Output of a DFT surrogate for materials that may not exist (not simulated directly):

Sr₄P₂O(001)/KrF₂(101) interface; ML-r²SCAN+rVV10 with HSE06 band edges; VBM of Sr₄P₂O relative to KrF₂: 2.9 eV